# Predictions of a model fitted to DFT for real and hypothetical materials (not calculations)

When orthorhombic BaSi2Al2O8 (Pnma, orthorhombic) is calculated with ML-DFT (r2SCAN), the effective mass (holes) is 12.6 m0.